Surrogate-model predictions (not first-principles results).

ML-r²SCAN run on V4Cr2Fe5 (space group Ibam), interchange of one Cr atom and one V atom, charge: 0 finished: formation energy of a close antisite pair = -0.18 eV
ML-r²SCAN+rVV10 with HSE06 band edges run on AlPS4 (space group P-1), interstitial S (remark: further charges may be stable) finished: (+1/0) thermodynamic transition level above the valence band edge = 0.51 eV